Learned estimates of DFT results for materials that may not exist (not simulated directly)

Calculations on Na$_2$BiPdRuF$_{12}$ (P$\bar{1}$, no. 2) with ML-r2SCAN+rVV10 yield a formation energy from the elements of -2.32 eV atom⁻¹.

With ML-r2SCAN+rVV10, we obtain for La4B2Se (R-3m) an ω$_p$ of 2.09 eV.

Calculations on the (010) face of Nb$_3$Ir$_{11}$Ag$_4$ (Cmmm, no. 65) with ML-r2SCAN meta-GGA yield an E$_{vac}$ − E$_F$ of 4.13 eV.

Calculations on cubic CaS (100)/cubic NbRuSb (110) with ML-r2SCAN+rVV10 with HSE06 band edges yield a valence band step from NbRuSb to CaS of -2.14 eV.

Calculations on Cs$_2$Na$_3$AsC$_3$O$_{10}$ (P2/m, no. 10) with ML-r2SCAN meta-GGA yield a high-frequency relative permittivity of 2.41.

Calculations on the ML HfSe$_2$/TiTe$_2$ interface with ML-r2SCAN+rVV10 with HSE06 band edges (remark: this method failed a lab check) yield a Schottky barrier height for electrons of 0.31 eV.

Calculations on Sc on Si's site in Na5Pr4Si4O16F (I-4) with ML-HSE06 hybrid DFT (remark: further charges may be stable; 4f levels left out) yield a trap level E$_t$ − E$_v$ (0/1-) of 1.26 eV.

With ML-r2SCAN meta-GGA, we obtain for a neutral Tl vacancy in Pd5TlSb (P4/mmm) (Tl-rich) an E$_f$ of 2.70 eV.

Calculations on CoAl (110) deposited on Sr-terminated SrZrO$_3$ (010) (orthorhombic perovskite type) with ML-r2SCAN+rVV10 with HSE06 band edges yield a Schottky barrier height for electrons of 1.93 eV.

With ML-r2SCAN meta-GGA, we obtain for HfW15B16 (P1) a bulk modulus K of 343 GPa.

Calculations on non-crystalline TaYInO$_x$ (Ta:Y:In = 57:33:10) with ML-r2SCAN+rVV10 (remark: a learned potential made the glass) yield a density (d) of 7.17 g/cm³.

Calculations on Ca2GeO3Cl2 (I4/m) with ML-r2SCAN meta-GGA yield a high-frequency relative permittivity of 3.03.